Estimated by a model fitted to DFT

formula, functional, remark, ideal work of separation [J/m2]
rhombohedral Bi(0001)/tetragonal ZnF2(100) stack, ML-estimated r2SCAN+rVV10, this method failed a lab check: work of separation, 0.3
Re(0001)/Sc2O3(110) (bixbyite structure), ML-estimated r2SCAN+rVV10, this method failed a lab check: a work of adhesion's change between two substrates, 1.5
bcc K(100)/orthorhombic CaAg(001) stack, ML-estimated r2SCAN+rVV10, -, 0.6
F-43m ThNiSn(110) on I-42d AgInTe2(110), ML-estimated r2SCAN+rVV10, -, 1.7
CsCl-type HoHg(111)/bcc Nb(110) stack, ML-estimated r2SCAN+rVV10, -, 2.8
Pm-3m TiRu(110) on I-42d CuGaS2(110), ML-estimated r2SCAN+rVV10, this method failed a lab check: work of separation, 2.5
tetragonal FePt(100)/hexagonal LaSeF(10-12) stack, ML-estimated r2SCAN+rVV10, this method failed a lab check: work of separation, 1.8
Fd-3m ZnFe2O4(100) on Fd-3m ZnRh2O4(100), ML-estimated r2SCAN+rVV10, -, 5.3
cubic YB6(110)/spinel ZnAl2S4(110) stack, ML-estimated r2SCAN+rVV10, this method failed a lab check: work of separation, 1.2
Pnma Ni2Ge(100) on Fm-3m NiSi2(110), ML-estimated r2SCAN+rVV10, -, 2.4
P42/n Nb3Si(110) on Pm-3m VTc(110), ML-estimated r2SCAN+rVV10, -, 5.2
hexagonal YCu5(10-10)/β-BaCu4S3(010) stack, ML-estimated r2SCAN+rVV10, this method failed a lab check: work of separation, 1.6
orthorhombic PtGe2(110)/tetragonal FeNi(101) stack, ML-estimated r2SCAN+rVV10, -, 2.7
cubic TiIr3(110)/cubic Dy2O3(110) stack, ML-estimated r2SCAN+rVV10, this method failed a lab check: work of separation, 2.3
fcc Th(100)/fcc Al(100) stack, ML-estimated r2SCAN+rVV10, -, 2.4
cubic Mo3Si(100)/orthorhombic CaSO4(010) stack, ML-estimated r2SCAN+rVV10, this method failed a lab check: work of separation, 0.7